{"compound": "orthorhombic LaTi2Sc4", "space_group": "No. 71", "method": "ML-DFT-r2SCAN", "elastic constant (C66) [GPa]": 34.0}
{"compound": "tetragonal Pd4OGaAs", "space_group": "No. 123", "method": "ML-DFT-r2SCAN", "elastic constant (C66) [GPa]": 55.7}